Q: What does ML-hybrid DFT (HSE06) give for Cs2AgZn(SCN)5 (space group No. 31)?
A: The predicted band gap is 4.51 eV.

Task: estimate the ML-hybrid DFT (HSE06) result for Rb3Ca2MnRhCl12 (space group P4/n).
Answer: predicted band gap 2.65 eV

Task: estimate the ML-hybrid DFT (HSE06) result for BaZnFe2Ni4S2 (space group No. 127).
Answer: predicted band gap 0.00 eV

Task: estimate the ML-hybrid DFT (HSE06) result for SrLa2Ge2P (space group No. 7).
Answer: predicted band gap 0.00 eV

Q: What does ML-hybrid DFT (HSE06) give for KZnScSe3 (space group No. 164)?
A: The predicted band gap is 2.36 eV.

Task: estimate the ML-hybrid DFT (HSE06) result for Ta5Rh4Pt (space group No. 123).
Answer: predicted band gap 0.00 eV

Task: estimate the ML-hybrid DFT (HSE06) result for Cu8Os(InSe2N2)(InSe4N4)7(SeN)N (space group No. 1).
Answer: predicted band gap 1.07 eV

Q: What does ML-hybrid DFT (HSE06) give for SrPtS3 (space group No. 186)?
A: The predicted band gap is 1.89 eV.

Q: What does ML-DD-RSH-CAM with spin-orbit coupling give for BAs3Se6 (space group No. 4)?
A: The predicted band gap is 2.01 eV.

Task: estimate the ML-hybrid DFT (HSE06) result for RuSbAs (space group No. 31).
Answer: predicted band gap 0.71 eV

Task: estimate the ML-PBE0 result for Y15FeS16(S2)8 (space group No. 8).
Answer: predicted band gap 2.06 eV

Q: What does ML-PBE0 give for Ba24Nb15VO64 (space group R3m)?
A: The predicted band gap is 5.97 eV.

Task: estimate the ML-hybrid DFT (HSE06) result for ScZr2Ni2Pd2Sb4 (space group No. 6).
Answer: predicted band gap 0.00 eV

Task: estimate the ML-hybrid DFT (HSE06) result for IrPtTe3 (space group No. 166).
Answer: predicted band gap 0.00 eV

Task: estimate the ML-hybrid DFT (HSE06) result for BaSb2Se4 (space group Cmcm).
Answer: predicted band gap 0.36 eV

Task: estimate the ML-DD-r2SCANH with spin-orbit coupling result for CsBiSiS4 (space group No. 14).
Answer: predicted band gap 3.06 eV

Q: What does ML-hybrid DFT (HSE06) give for AcCdAgRhF9 (space group No. 121)?
A: The predicted band gap is 3.86 eV.

Task: estimate the ML model of an optimally tuned hybrid with spin-orbit coupling result for TmNiSb (space group F-43m) (remark: 4f levels left out).
Answer: predicted band gap 0.42 eV

Task: estimate the ML-hybrid DFT (HSE06) result for Rb4ZrSnF12 (space group No. 189).
Answer: predicted band gap 7.65 eV

Q: What does ML-hybrid DFT (HSE06) give for MgMnBeO4 (space group No. 91)?
A: The predicted band gap is 3.95 eV.

Task: estimate the ML-hybrid DFT (HSE06) result for Cr4AlB5 (space group No. 38).
Answer: predicted band gap 0.00 eV

Q: What does ML-GW (G₀W₀@r2SCAN) give for ZnAsP (space group I212121)?
A: The predicted band gap is 1.58 eV.

Task: estimate the ML-hybrid DFT (HSE06) result for Na2GeS3 (space group No. 36).
Answer: predicted band gap 3.43 eV

Task: estimate the ML-hybrid DFT (HSE06) result for TlTaCl6 (space group No. 15).
Answer: predicted band gap 3.63 eV

Q: What does ML-hybrid DFT (HSE06) give for MnV3(PO4)4 (space group No. 6)?
A: The predicted band gap is 1.14 eV.

Task: estimate the ML-DD-RSH-CAM with spin-orbit coupling result for SrAg2SnSe4 (space group No. 40).
Answer: predicted band gap 1.78 eV

Q: What does ML-hybrid DFT (HSE06) give for Li3TiV2O6 (space group No. 2)?
A: The predicted band gap is 1.27 eV.

Q: What does ML-hybrid DFT (HSE06) give for YRh(BO3)2 (space group No. 155)?
A: The predicted band gap is 3.81 eV.

Q: What does ML-hybrid DFT (HSE06) give for Rb2ReBr5F (space group No. 15)?
A: The predicted band gap is 2.76 eV.

Q: What does ML-hybrid DFT (HSE06) give for CrSbSe4 (space group P2/m)?
A: The predicted band gap is 0.00 eV.

Task: estimate the ML-hybrid DFT (HSE06) result for Cs3CaSn2Br9 (space group No. 165).
Answer: predicted band gap 2.63 eV

Q: What does ML-hybrid DFT (HSE06) give for Mg31H16BF13K2 (space group No. 1)?
A: The predicted band gap is 0.09 eV.